Crystal & Space group & System & Functional & Remark & Result \\
\hline
Ba$_3$P$_{14}$ & P2$_1$/c & - & ML-r2SCAN+rVV10, quasi-harmonic to first order & - & r2SCAN-calculated average linear thermal expansivity at T = 300 K 18 10⁻⁶/K \\
YRh–Ge (100) interface & - & - & ML-r²SCAN & - & interfacial energy per unit area (γ$_{int}$) -0.2 J/m^2 \\
InGaAs (In content 56.25%)/ZnSeTe (Te content 68.75%) interface on GaAs(001) & - & - & ML-HSE06 with spin–orbit coupling & this method failed a lab check & band offset VBM(first layer) − VBM(second layer) 0.1 eV \\
InGaAs (In content 31.25%)/In$_{0.625}$Al$_{0.375}$P$_{0.5}$Sb$_{0.5}$ interface on GaAs(001) & - & - & ML-HSE06 with spin–orbit coupling & this method failed a lab check & band offset CBM(second layer) − CBM(first layer) 0.4 eV \\
AlVBO4 & Imma & - & ML-r2SCANh & - & static dielectric constant 8 \\
Pb$_2$Ti$_3$Mg$_{10}$O$_{20}$ & P$\bar{4}$m2 & - & ML-r2SCAN+rVV10 & - & average LTC at 300 K excluding isotope scattering, from r2SCAN Boltzmann transport calculations 9 W/m-K \\
In$_{0.6875}$Al$_{0.1875}$Ga$_{0.125}$As/AlAs interface on InP(001) & - & - & ML-HSE06 with spin–orbit coupling & this method failed a lab check & band offset VBM(first layer) − VBM(second layer) 0.3 eV \\
RbCaN$_3$O$_6$ & R3 & - & ML-r²SCAN & without LO-TO splitting & highest phonon wavenumber at q = 0 (without LO–TO splitting) 1380 cm-1 \\
monoclinic CuAl (10$\bar{1}$)/rhombohedral RbErO$_2$ (10$\bar{1}$4) interface & - & - & ML-r2SCAN+rVV10 & this method failed a lab check & interface separation energy 1.2 J/m^2 \\
TiCrC2 & R-3m & - & ML-r²SCAN & - & predicted band gap 0.0 eV \\
Cs$_6$Rb$_7$Te$_3$Au$_{13}$ & P6$_1$22 & vacancy on the Rb sublattice, at the allowed chemical potentials that minimize its formation energy & ML-r2SCAN+rVV10 with HSE06 band edges & further charges may be stable & formation energy (E$_F$ = E$_g$/2) 0.7 eV \\
Y$_5$Gd$_5$H$_5$O$_2$F$_4$ & P2/c & - & ML-r2SCAN+rVV10 & - & predicted band gap 0.0 eV \\
SiO$_2$ (100) [I$\bar{4}$2d]/tetragonal Bi$_2$O$_2$Se (101) interface & - & - & ML-r2SCAN+rVV10 & this method failed a lab check & interface separation energy 1.5 J/m^2 \\
IGa$_3$B & Pm$\bar{3}$m & (110) surface & ML-r²SCAN & - & vacuum work function 4.1 eV \\
Al$_4$CuAs$_2$ & R$\bar{3}$m & - & ML-r²SCAN & - & unscreened plasma frequency 4.4 eV \\
Ti$_4$YBa$_3$O$_{12}$ & Pm & - & ML-r2SCAN+rVV10, from the Fermi surface & - & average unscreened plasma frequency 2.0 eV \\
Bi$_8$Ag$_7$NaRb$_8$Cl$_{40}$ & C2 & - & ML-r²SCAN & - & electronic dielectric permittivity ε$_{el}$ (r2SCAN meta-GGA) 3.5 \\
Pa2F9 & I-43m & - & ML-r²SCAN & - & unscreened plasma frequency 0.5 eV \\
bismuth vanadate & P2$_1$/c & (011) surface, from the bulk band edges & ML-r²SCAN & - & ionisation energy 7.4 eV \\
melt-quenched amorphous NbON & - & - & ML-r2SCAN+rVV10 & a learned potential made the glass & energy of formation from the elements -2.0 eV/atom \\
Na2ScGa4N11 & Pbcm & Co on Sc's site & ML-r2SCAN with HSE06 band edges & further charges may be stable & ε(−/0) − E$_v$ 1.7 eV \\
LuP3O9 & P-1 & - & ML-r²SCAN & without LO-TO splitting & highest phonon wavenumber at q = 0 (without LO–TO splitting) 1328 cm-1 \\
cubic NdSe (100)/tetragonal Zr$_3$GeO$_8$ (001) & - & - & ML-r2SCAN+rVV10 with HSE06 band edges & this method failed a lab check; 4f levels left out & electron injection barrier 0.9 eV \\
rhombohedral Sb$_2$Te$_2$Se (0001) deposited on tetragonal CuGaTe$_2$ (110) & - & - & ML-r2SCAN+rVV10 with HSE06 band edges & - & band offset VBM(film) − VBM(substrate) 0.1 eV \\